Predictions of a model fitted to DFT (not first-principles results)

ThW2Si2C (space group P4/mmm); ML-r²SCAN; root-mean-square Fermi velocity: 4.79 ×10⁵ m/s
Sc9As2Se8 (space group I4/mcm); ML-r2SCAN+rVV10; root-mean-square Fermi velocity: 5.15 ×10⁵ m/s
Ba6Cu2Zn (space group Immm); ML-r²SCAN; root-mean-square Fermi velocity: 2.27 ×10⁵ m/s
SiPt3Au2 (space group P6/mmm); ML-r²SCAN; root-mean-square Fermi velocity: 7.87 ×10⁵ m/s
Sc2CrY3 (space group P4/mmm, no. 123); ML-r²SCAN; root-mean-square Fermi velocity: 2.60 ×10⁵ m/s
Zn2Pd3 (space group Immm, no. 71); ML-r²SCAN; root-mean-square Fermi velocity: 8.7 ×10⁵ m/s
Zn4NiAg5 (space group C2/m, no. 12); ML-r²SCAN; root-mean-square Fermi velocity: 9.5 ×10⁵ m/s
Fe10NbSc3Si7 (space group Fmm2, no. 42); ML-r²SCAN; root-mean-square Fermi velocity: 1.56 ×10⁵ m/s
PrBe2Cr3C3 (space group Pna21); ML-r²SCAN; root-mean-square Fermi velocity: 1.75 ×10⁵ m/s
SnZnPdFe (space group F-43m, no. 216); ML-r²SCAN; root-mean-square Fermi velocity: 5.08 ×10⁵ m/s
Hf9TiAg2Ir (space group P3m1); ML-r²SCAN; root-mean-square Fermi velocity: 2.20 ×10⁵ m/s
Al3PdRh2Y2Hf (space group Amm2, no. 38); ML-r²SCAN; root-mean-square Fermi velocity: 3.98 ×10⁵ m/s
IrGa6Al6La3 (space group Pmmn, no. 59); ML-r²SCAN; root-mean-square Fermi velocity: 4.69 ×10⁵ m/s
BiIn3Ba (space group I4mm, no. 107); ML-r2SCAN+rVV10; root-mean-square Fermi velocity: 7.43 ×10⁵ m/s
CuPdTiHf (space group P4mm, no. 99); ML-r²SCAN; root-mean-square Fermi velocity: 4.30 ×10⁵ m/s
Zn11NiHf (space group C2/m, no. 12); ML-r²SCAN; root-mean-square Fermi velocity: 6.75 ×10⁵ m/s